Machine-learning estimates, not calculations

Cmcm Pd$_{3}$Te$_{2}$(110)/F-43m GaAs(111)A was studied in ML-r2SCAN+rVV10 (remark: this method failed a lab check: work of separation), where its W$_{sep}$ equals 1.6 J m-2.
Fm-3m YSb(100)/Cmce LaOS(201) was studied in ML-r2SCAN+rVV10 (remark: this method failed a lab check: work of separation), where its W$_{sep}$ equals 1 J m-2.
Within ML-r2SCAN+rVV10, P6$_{3}$/mmc Tb(0001)/P6/mmm LaZn$_{5}$(0001) is found to have a W$_{sep}$ of 2.9 J m-2.
Within ML-r2SCAN+rVV10, P6$_{3}$/mmc Hf$_{3}$Al$_{3}$C$_{5}$(0001)/P6$_{3}$mc CdSe(0001)B (remark: this method failed a lab check: work of separation) is found to have a W$_{sep}$ of 2 J m-2.
Within ML-r2SCAN+rVV10, the Ca(111)–MoO$_{3}$(100) (molybdite type) interface (remark: this method failed a lab check: a work of adhesion's change between two substrates) is found to have a W$_{sep}$ of 4.1 J m-2.
Within ML-r2SCAN+rVV10, I-42d CuAlSe$_{2}$(101)/R-3c Ga$_{2}$O$_{3}$(10-11) is found to have a W$_{sep}$ of 0.8 J m-2.
I4/mmm In(101)/Fddd RuGa$_{2}$(111) was studied in ML-r2SCAN+rVV10 (remark: this method failed a lab check: work of separation), where its W$_{sep}$ equals 1.6 J m-2.
P6$_{3}$/mmc NiAs(10-10)/I-43d Th$_{3}$P$_{4}$(110) was studied in ML-r2SCAN+rVV10 (remark: this method failed a lab check: work of separation), where its W$_{sep}$ equals 1.6 J m-2.